Estimates, from a fitted model

# ML-estimated total thermal conductivity [W m⁻¹ K⁻¹]
RbLaMo2O6: 15
Li2YbBr5: 1.0
Ca2Ag3Br7: 0.45
C24H11.98F0.02: 6.7
Rb6Sc2HgSe3S4: 0.62
Al3AgTe5: 1.4
Sr4GdAl3O10: 1.6
Li6PSe5I: 1.1